Properties predicted by machine learning (not simulated directly):

Crystal	Functional	Remark	Result
a-Al0.75Si0.21Hf0.04O1.625	ML-r²SCAN+rVV10	a learned potential made the glass	density 3.31 g/cc
interface of Al0.0625Ga0.9375As0.5Sb0.5 with AlAsP (P fraction 0.4375), strained to GaSb (001)	ML-HSE06+SOC	this method failed a lab check	valence-band edge of Al0.0625Ga0.9375As0.5Sb0.5 above that of AlAs0.5625P0.4375 0.72 eV
a-SiYAlTiOxNy (Si:Y:Al:Ti = 32:31:26:11, O:N = 84:16)	an ML model of a learned potential	-	density 3.69 g/cc
SiO2/HfO2 (amorphous, oxide dipole layer with Li/Nd = 50/50)	ML-r2SCAN meta-GGA	a learned potential made the glass; this method failed a lab check; the HfO2 is largely crystalline	ΔVth -0.734 V